Approximate values from a learned model (not simulated directly)

With ML-r2SCAN+U+rVV10, we obtain for SnAl2Br8 [C2/c, no. 15] a mean electron mass of 1.87 electron masses. With an ML model of the study of adsorption in HSE06 (starting from r2SCAN's structures), we obtain for a (0001)-oriented WTi3N6 surface [R-3m, no. 166] an adsorption energy of OH by HSE06 of 1.05 eV. With ML-r2SCAN with HSE06 band edges, we obtain for Ge on Al's site in SrAl2O4 [Ama2] (in the growth that favours it most) (remark: further charges may be stable) a formation energy with Fermi level in mid gap of -0.05 eV. Calculations on the (100) surface of FeRhAs6 [C2/m] with ML-r2SCAN yield a work function of 5.06 eV. Calculations on HgCuZn2La4O10 [P1, no. 1] with ML-r2SCAN+U yield a predicted band gap of 1.65 eV. With ML-HSE06, we obtain for MgBa3Ge2O8 [Cmmm, no. 65] an electronic permittivity of 3.36. With ML-r2SCAN+D3, we obtain for non-crystalline As18Ge8Se48Te26 (remark: a learned potential made the glass) a formation energy of -0.01 eV/atom. Calculations on Li2P2H4SeO7 [P321, no. 150] with ML-r2SCAN yield a predicted band gap of 4.49 eV. Calculations on NbScMg2S6 [R3, no. 146] (temperature: 300) with ML-r2SCAN yield a mean lattice thermal conductivity with one isotope of each element at 300 K by the Boltzmann equation in r2SCAN of 2.93 W/(m K). With ML-r2SCAN+U, we obtain for PdNiCs2O4 [P2/m, no. 10] an energy of formation of -1.09 eV per atom. Calculations on a (110)-oriented AlAgBa2O4 surface [P4/mmm, no. 123] with ML-r2SCAN yield an ionization potential of 4.83 eV. Calculations on Ti2Au2CuSb [I-42d] with ML-HSE06 yield a predicted band gap of 0.69 eV.